Note: every value here is a machine-learned estimate of the named method's result; none was calculated or measured. Some random noise has been added.

The estimated r2SCAN meta-GGA functional places the impurity-modified work of separation for spinel-type ZnGa₂O₄(001) coated with Ir(111), with an amount of chlorine equivalent to 0.81 ML at the boundary (remark: not checked against measurements) at 0.3 J/m^2.
The estimated r2SCAN+rVV10 functional places the relaxed work of separation for Au(111) on O-terminated delafossite-type PtCoO₂(0001) with 2.1 atoms of fluorine per square nanometre where the two meet (remark: this method has passed no lab check, and failed one on pairs that react) at 0.76 J/m^2.
In this work, the total cluster binding energy for a monovacancy with three C and one Sn substituted in its first shell in α-Ge (remark: all defects neutral) at the estimated HSE06 hybrid DFT level is 1.3 eV.
At the estimated HSE06 hybrid DFT level, the full dissociation energy (cost of separating the cluster into a vacancy and individual dopants, all neutral) for a complex of one vacancy and two Zn and one Mg on adjoining lattice sites in diamond cubic Si (Fd-3m) is about 5.1 eV.
For one manganese atom in an interstitial position bound to a monovacancy with four C substituted in its first shell in diamond cubic silicon (remark: all defects neutral), the binding energy of the added interstitial expected from estimated HSE06 hybrid DFT is 1.6 eV.
The binding energy (positive if they attract) (between neutral defects) obtained with estimated HSE06 hybrid DFT for a rhenium–arsenic defect pair (ReSi–AsSi) in zinc blende SiGe (an ordered alloy) is 1.52 eV.
The estimated r2SCAN meta-GGA value of the relaxed work of separation (impurity left on the energetically preferred surface) for Mg(0001) on CrB-type YSi(010) with boron at a coverage of 1.18 ML between them (remark: not checked against measurements) is about 1.53 J/m^2.
Our estimated r2SCAN meta-GGA estimate of the segregation energy per atom (most stable interface position minus a position inside the semiconductor) for hydrogen at an interstitial site at the boundary between Si(001) and a film of amorphous Y₀.₆B₀.₄O₁.₅ (remark: an idealized interface; a learned potential made the glass) is -0.2 eV.
The estimated r2SCAN meta-GGA value of the relaxed separation work for the Y(0001)/Mo-terminated CuAl2-type Mo₂B(001) junction incorporating an amount of silicon equivalent to 0.62 ML (remark: not checked against measurements) is about 3.11 J/m^2.
Evaluating the segregation energy (negative when the best interface site is more stable than a site inside the semiconductor) for an interstitial hafnium atom sitting between the amorphous Sc₀.₉Al₀.₁O₁.₅ film and the Si(001) surface (remark: an idealized interface; a learned potential made the glass) with estimated r2SCAN meta-GGA gives -4.19 eV.
Checked the estimated r2SCAN meta-GGA work of separation after relaxation for the Rh(001)-on-δ-MoN-type MoN(101̄1) interface carrying 10.5 oxygen atoms per square nanometre (remark: not checked against measurements) and got 1.5 J/m^2.
Going by estimated r2SCAN meta-GGA, the relaxed separation work (lower of the values for leaving the impurity on the film or on the substrate) for Pb(111) bonded to Ti-terminated Mn5Si3-type Ti₅Si₃(101̄1) with sulfur at 1.25 monolayer coverage in between (remark: not checked against measurements) should be 0.5 J/m^2.
For Cu(001) on rock salt-type TiC(110) with 7.6 magnesium atoms per square nanometre between them (remark: not checked against measurements), we find the estimated r2SCAN meta-GGA relaxed work of adhesion to be 1.9 J/m^2.
The relaxed film-substrate work of separation for a layer of Au(001) on a substrate of HfO₂(111) (baddeleyite type) with 1.2e15 sulfur atoms per square centimetre sandwiched between them (remark: this method failed a lab check: a work of adhesion's change between two substrates), according to estimated r2SCAN+rVV10, is 0.7 J/m^2.
The solute segregation energy (energy with the dopant at its preferred interface site less that with it in the semiconductor) obtained with estimated r2SCAN meta-GGA for the O_i defect at the buried interface of amorphous Ta₀.₇La₀.₃O₂.₂-covered Si(001) (remark: an idealized interface; a learned potential made the glass) is -0.91 eV.
If you need the film-substrate work of separation (including relaxation, with the impurity remaining on the surface where it is more stable) for a film of W(110) on Fe2P-type Pd₂Si(112̄1) with hydrogen at a coverage of 1/3 ML at the interface (remark: this method has passed no lab check, and failed one on pairs that react), estimated r2SCAN+rVV10 gives 3.1 J/m^2.
